According to ML-HSE06 hybrid DFT, HfMo2O8 in P-3m1 has a bandgap calculated with spin–orbit coupling (SOC) of 4.73 eV.